These notes report only estimates from a machine-learned model of what the named methods would give, not calculations or measurements. Some random noise has been added.

Here the segregation energy (energy change on moving the dopant from inside the semiconductor to its most stable interface site) for a substitutional P atom at the Si (111) face beneath a layer of Pt2Ge (remark: an idealized interface) is given by ML-predicted r2SCAN as about -1.25 eV.
ML-predicted r²SCAN+rVV10 | the Mo (110)/Ti-terminated PbTiO3 (100) interface after the addition of 1.1e15 atoms/cm² of H (remark: this method failed a lab check: a work of adhesion's change between two substrates) | relaxed work of separation (impurity left on the energetically preferred surface) | 0.58 J/m2
The ML-predicted r2SCAN prediction for the dopant segregation energy of a single As atom replacing Si at the interface between ZrSi and Si (110) (remark: an idealized interface) is about -0.54 eV.
As for the C–W complex (C<sub>O</sub>–W<sub>i</sub>) in corundum (Al<sub>2</sub>O<sub>3</sub>), the binding energy (positive if they attract) (between neutral defects) with ML-predicted HSE06 comes out at 7.00 eV.
Checked the ML-predicted HSE06 pair binding energy (> 0 is attractive) for neutral defects for the Cd_Sn–N_i complex in cassiterite (stannic oxide) and got 2.85 eV.
Here the segregation energy (best interface site versus semiconductor bulk, negative values favour pile-up) for a single Pt interstitial where V3Ge meets SiGe (110) (remark: an idealized interface) is given by ML-predicted r2SCAN as -2.36 eV.
ML-predicted r2SCAN puts the interfacial dopant segregation energy for the Se-on-Si substitution at the HfNi2Si2/Si (111) interface (remark: an idealized interface) at about -2.8 eV.
[ML-predicted r2SCAN] The solute segregation energy (energy with the dopant at its preferred interface site less that with it in the semiconductor) for one Ta atom in an interstitial position at the boundary between Si (001) and a film of RhGa (relaxed from COD 1540930) (remark: an idealized interface) is about -2.10 eV.
System: the Ag–F complex (Ag_i–F_i) in zinc-blende gallium antimonide (F-43m); functional: ML-predicted HSE06; binding energy of the complex (neutral defects, energy released on pairing): 1.2 eV.
Using ML-predicted r2SCAN, we find that the interface segregation energy (referenced to the dopant inside the semiconductor, negative if the best interface site attracts it) for substitutional N on the Si site at the interface of Si (001) with an overlayer of PtGe2 (CaCl2 type) (remark: an idealized interface) is -2.0 eV.
For substitutional Bi on the Si site at the Si (111) face beneath a layer of Au (remark: an idealized interface), the ML-predicted r2SCAN interfacial segregation energy (energy at the preferred interface site, taking the semiconductor interior as zero) is -1.5 eV.
In this work, the binding energy Eb (positive = bound) for neutral pair from neutral constituents for the complex formed by substitutional tantalum and chlorine in an interstitial position in diamond-cubic Ge at the ML-predicted HSE06 level is about 1.4 eV.
The short answer is that the ML-predicted HSE06 trap binding energy (last interstitial only, all species neutral, positive if trapped) for one Li atom in an interstitial position held at the vacancy-centred Si3V cluster in diamond-cubic Ge (Fd-3m, no. 227) is 1.6 eV.
For Ta on Si's site next to interstitial Au in diamond cubic Si (Fd-3m), the binding energy (positive if they attract) (between neutral defects) expected from ML-predicted HSE06 is about 3.6 eV.
The short answer is that the ML-predicted HSE06 pairing energy for neutral defects (energy cost of separating the pair) for the cobalt–niobium complex (Co(i)–Nb(i)) in 2H-molybdenum disulfide (#194) is 0.9 eV.
